Estimates from a network trained on simulations for possibly hypothetical materials (not calculations):

[ML-r2SCAN with HSE06 band edges] Mo₃Ge/3C-SiC (001) interface (remark: this method failed a lab check): electron barrier = 0.53 eV
[ML-r2SCAN] OsLiCsCl₆ (P3̄1c, No. 163): hole mass = 11.9 m_e
[ML-r2SCAN] VTiSi₄ (101) surface (F222, No. 22): work function = 4.57 eV
[ML-r2SCAN+U+rVV10] UFr₂Cl₆ (C2, No. 5): mean electron mass = 19.5 electron masses
[ML-r2SCAN] NbNaO₃ (R3̄, No. 148), neutral Na vacancy defect, Na-rich conditions: defect formation energy = 5.59 eV
[ML-HSE06] TlMgAgCl₆ (P3̄1c, No. 163): predicted band gap = 2.07 eV
[ML-r2SCAN] NiIr₂Mg₃Y₃ (P6̄2m, No. 189): plasma frequency = 3.24 eV
[ML-r2SCAN] amorphous Pb₆₂Ti₃₈ (at.%) (remark: a learned potential made the glass): static dielectric constant = 22.5
[ML-r2SCAN+rVV10] Ir₂HgS₄ (Fd3̄m, No. 227): shear modulus = 40.6 GPa
[ML-r2SCAN] TcK₂F₆ (P3̄m1, No. 164) (remark: without LO-TO splitting): top optical phonon = 611 cm⁻¹
[ML-r2SCAN] CsClO₃ (R3m, No. 160) (remark: without LO-TO splitting): top optical phonon = 947 cm⁻¹
[ML-r2SCAN+rVV10] Gd₈PbO₁₃ (R3̄m, No. 166): energy of formation = -3.52 eV per atom